{"compound": "SnNbCrO6", "space_group": "P42nm", "method": "ML-r²SCAN+U", "universal anisotropy index": 1.47}